- single-layer Bi2Te3/VS2: ML-r2SCAN+rVV10 ideal work of separation (unrelaxed) 0.3 J/m²